Estimated by a model fitted to DFT

NiB(111) (Cmcm)/Al(110) (Fm-3m) / ML-predicted r²SCAN+rVV10 / work of separation W_sep: 2.3 J/m2
Nb2AlC(10-10) (P63/mmc)/Ta2B(101) (I4/mcm) / ML-predicted r²SCAN+rVV10 / work of separation W_sep: 3.3 J/m2
NbAu2(10-11) (P6/mmm)/Na2PtO2(010) (Immm) / ML-predicted r²SCAN+rVV10 (remark: this method failed a lab check: work of separation) / work of separation W_sep: 1.5 J/m2
Cmce Ga(100) on P63/mmc V2GaC(0001) / ML-predicted r²SCAN+rVV10 / work of separation W_sep: 3.8 J/m2
MgB2(10-11) (P6/mmm)/HgCdTe2(100) (P-4m2) [zincblende (110)] / ML-predicted r²SCAN+rVV10 (remark: this method failed a lab check: work of separation) / work of separation W_sep: 0.9 J/m2
PdHg(110) (P4/mmm)/Y2BiO2(103) (I4/mmm) / ML-predicted r²SCAN+rVV10 / work of separation W_sep: 1.2 J/m2
Cd(10-10) (P63/mmc)/NbRuSb(110) (F-43m) / ML-predicted r²SCAN+rVV10 (remark: this method failed a lab check: work of separation) / work of separation W_sep: 1.9 J/m2
Cd(0001) on Hf-ended SrHfO3(010) (orthorhombic perovskite structure) / ML-predicted r²SCAN+rVV10 (remark: this method failed a lab check: a work of adhesion's change between two substrates) / work of separation W_sep: 0.7 J/m2
CoAl(100) (Pm-3m)/TlInS2(0001) (P63/mmc) / ML-predicted r²SCAN+rVV10 (remark: this method failed a lab check: work of separation) / work of separation W_sep: 1.1 J/m2
Bi(0001) (R-3m)/InF3(01-12) (R-3c) / ML-predicted r²SCAN+rVV10 (remark: this method failed a lab check: work of separation) / work of separation W_sep: 0.5 J/m2
CaWO4(112) (I41/a)/TeO2(110) (P41212) / ML-predicted r²SCAN+rVV10 / work of separation W_sep: 0.8 J/m2
Pm-3m Ti3AlN(110) on Cmc21 MoP2(010) / ML-predicted r²SCAN+rVV10 / work of separation W_sep: 4.1 J/m2
Zr2Ni(211) (I4/mcm)/Ba2NF(01-12) (R-3m) / ML-predicted r²SCAN+rVV10 (remark: this method failed a lab check: work of separation) / work of separation W_sep: 1 J/m2
As2Te3(001) (C2/m)/K2S3(100) (Cmc21) / ML-predicted r²SCAN+rVV10 / work of separation W_sep: 0.3 J/m2
BiSe2(10-1) (C2/m)/GaAs(111)A (F-43m) / ML-predicted r²SCAN+rVV10 / work of separation W_sep: 1.1 J/m2
Cu(111) on a Sn-terminated SrSnO3(010) substrate / ML-predicted r²SCAN+rVV10 (remark: this method failed a lab check: a work of adhesion's change between two substrates) / work of separation W_sep: 1.6 J/m2
LiPd(10-10) (P-6m2)/Sr3SnO(100) (Pm-3m) / ML-predicted r²SCAN+rVV10 / work of separation W_sep: 2.1 J/m2
Au(111) (Fm-3m)/Na3Sb(0001) (P63/mmc) / ML-predicted r²SCAN+rVV10 (remark: this method failed a lab check: work of separation) / work of separation W_sep: 1 J/m2
Sr2Nb5O9(001) (P4/mmm)/NbO(100) (Pm-3m) / ML-predicted r²SCAN+rVV10 / work of separation W_sep: 4 J/m2
ZrTe3(10-1) (P21/m)/BaTiO3(110) (P4mm) / ML-predicted r²SCAN+rVV10 (remark: this method failed a lab check: work of separation) / work of separation W_sep: 0.8 J/m2
TaMoN(001) (P4/nmm)/NdGa2(10-11) (P6/mmm) / ML-predicted r²SCAN+rVV10 / work of separation W_sep: 1.7 J/m2
CaHI(001) (P4/nmm)/SiC2N4(100) (Pn-3m) / ML-predicted r²SCAN+rVV10 / work of separation W_sep: 0.4 J/m2
TaNi2(112) (I4/mmm)/Nb3Au(100) (Pm-3n) / ML-predicted r²SCAN+rVV10 / work of separation W_sep: 4.7 J/m2
R-3m NaHF2(11-20) on Pbca HfO2(010) / ML-predicted r²SCAN+rVV10 / work of separation W_sep: 1.5 J/m2